Approximate values from a learned model for materials that may not exist (not first-principles results):

[ML-r²SCAN] Sc2Cu2Ga [P4/mbm]: elastic modulus c33 = 123 GPa
[ML-r²SCAN] CaPt2Zn2 [P4/nmm, No. 129]: elastic modulus c33 = 159 GPa
[ML-r²SCAN] La5AgPt4 [P4/mmm, No. 123]: elastic modulus c33 = 111 GPa
[ML-r²SCAN] In2Cr3KS8 [Pmmm]: elastic modulus c33 = 90 GPa
[ML-r²SCAN] La5Ge7Sb [Pbcn]: elastic modulus c33 = 120 GPa
[ML-r²SCAN] Rh4Pt5Au [P4/mmm, No. 123]: elastic modulus c33 = 319 GPa
[ML-r²SCAN] CuAgAl2 [P4/mmm, No. 123]: elastic modulus c33 = 135 GPa
[ML-r²SCAN] RhZn2 [C2/m, No. 12]: elastic modulus c33 = 249 GPa
[ML-r²SCAN] Ti3NbSi4Se [P63/mmc, No. 194]: elastic modulus c33 = 212 GPa
[ML-r²SCAN] Mg16ZnSb2P2 [I4mm]: elastic modulus c33 = 80 GPa
[ML-r2SCAN+rVV10] CuCSO3F3 [R-3, No. 148]: elastic modulus c33 = 27 GPa
[ML-r²SCAN] Rh2SnAl8 [C2/m]: elastic modulus c33 = 194 GPa
[ML-r²SCAN] Ba2Ag(AsO4)2 [C2/m]: elastic modulus c33 = 77 GPa
[ML-r²SCAN] CsTiO(PO4) [C2/c]: elastic modulus c33 = 200 GPa
[ML-r²SCAN] La2Mg21Co14Ir7Au [P4/mmm, No. 123]: elastic modulus c33 = 137 GPa
[ML-r²SCAN] Sc2PtSn9 [P4/mmm, No. 123]: elastic modulus c33 = 93 GPa
[ML-r²SCAN] BiGa(BO3)2 [C2, No. 5]: elastic modulus c33 = 60 GPa
[ML-r2SCAN+rVV10] C6H9F2IN2 [P-1, No. 2]: elastic modulus c33 = 20 GPa
[ML-r2SCAN+rVV10] Ba2CuYSb2 [P-6m2]: elastic modulus c33 = 70 GPa
[ML-r²SCAN] Pt6GaP [P4/mmm, No. 123]: elastic modulus c33 = 300 GPa
[ML-r²SCAN] PdZn [Cmcm, No. 63]: elastic modulus c33 = 212 GPa
[ML-r²SCAN] MgSc2O4 [P4122, No. 91]: elastic modulus c33 = 240 GPa
[ML-r²SCAN] GaCr5Se8 [C2/m, No. 12]: elastic modulus c33 = 90 GPa
[ML-r²SCAN] CaAuZn2Ge [I4mm, No. 107]: elastic modulus c33 = 133 GPa
[ML-r²SCAN] HfCuGa [P-62m]: elastic modulus c33 = 219 GPa
[ML-r2SCAN+rVV10] Tm5As3 [P63/mcm, No. 193]: elastic modulus c33 = 145 GPa
[ML-r²SCAN] SrCr2Mo2F16 [P1, No. 1]: elastic modulus c33 = 65 GPa
[ML-r²SCAN] FeBi4Ir [C2/m, No. 12]: elastic modulus c33 = 83 GPa
[ML-r²SCAN] Sn4Ca3In [R-3m, No. 166]: elastic modulus c33 = 74 GPa
[ML-r²SCAN] Sc6TaCuRuRh2 [I4/mmm, No. 139]: elastic modulus c33 = 172 GPa
[ML-r2SCAN+U] CoInGaO4 [Imma, No. 74]: elastic modulus c33 = 250 GPa
[ML-r²SCAN] GdHf8CO4 [P4/nmm, No. 129]: elastic modulus c33 = 257 GPa